# Learned estimates of DFT results for known or invented materials (not simulated directly)

Formula  Symmetry  Method  Remark  Estimated band gap [eV]
AlTi3Mo2N3  P4/mmm  ML-HSE06 hybrid DFT  -  0.00
calcium gallate  #227  ML-G0W0 with spin-orbit coupling  -  5.15
CdZnMo2N4  #164  ML-HSE06 with spin-orbit coupling  -  0.47
CsGeCd  #20  ML-HSE06 hybrid DFT  -  0.72
SrAlSiF  P4/nmm  ML-HSE06 hybrid DFT  -  0.06
Ag2PdF6  #136  ML-HSE06 hybrid DFT  -  2.05
Y2MgTiN  #123  ML-HSE06 hybrid DFT  -  0.00
Cs3Ti2ON3  #13  ML-HSE06 hybrid DFT  -  2.88
FrCs2Fe8Au16Br8  #12  ML-HSE06 hybrid DFT  -  0.00
Ag2PdF7  #44  ML-DD-RSH-CAM with spin-orbit coupling  -  2.75
As4AlTe3  P2/c  ML-HSE06 hybrid DFT  -  0.00
Cd6TeSe5  #12  ML-HSE06 hybrid DFT  -  0.36
BaSrNdScO5  #129  ML-HSE06 hybrid DFT  4f levels left out  4.37
In2TeS4  #87  ML-GW (G₀W₀@r²SCAN)  -  2.64
FrBiMo2O8  #13  ML-HSE06 hybrid DFT  -  3.95
MgP2O6  Cmce  ML-HSE06 hybrid DFT  -  7.31